Machine-learning estimates, not calculations

Task: estimate the ML-predicted r2SCAN+rVV10 result for a LiPd(0001)/NbB(010) stack.
Answer: work of separation 4.09 J/m²

Task: estimate the ML-predicted r2SCAN+rVV10 result for the YF3(111)–Be(0001) interface (remark: this method failed a lab check: a work of adhesion's change between two substrates).
Answer: work of separation 0.51 J/m²

Q: What does ML-predicted r2SCAN+rVV10 give for the MoB2(01−12)–Ta(110) interface (remark: this method has passed no lab check, and failed one on pairs that react)?
A: The work of separation is 5.16 J/m².

Task: estimate the ML-predicted r2SCAN+rVV10 result for a CaSb2O6(10-12)/CaZnF4(001) stack.
Answer: work of separation 1.31 J/m²

Task: estimate the ML-predicted r2SCAN+rVV10 result for Pnma Ir2Si(001) on P63/mmc MgMoN2(0001) (remark: this method failed a lab check: work of separation).
Answer: work of separation 2.48 J/m²

Q: What does ML-predicted r2SCAN+rVV10 give for a CsO(010)/hexagonal CdSe(0001)A stack?
A: The work of separation is 0.64 J/m².

Q: What does ML-predicted r2SCAN+rVV10 give for the corundum-type Ga2O3(11−20)–Ti(0001) interface (remark: this method failed a lab check: a work of adhesion's change between two substrates)?
A: The work of separation is 4.76 J/m².

Q: What does ML-predicted r2SCAN+rVV10 give for a Zr2InN(0001)/PtCoO2(0001) stack?
A: The work of separation is 7.17 J/m².